Estimates for ideal, clean interfaces

We ran ML-predicted r2SCAN+rVV10 on PaN(111) [Fm-3m] on SnSe(010) [Cmcm] (remark: this method failed a lab check: work of separation) and found that its work of separation is 2.39 J/m².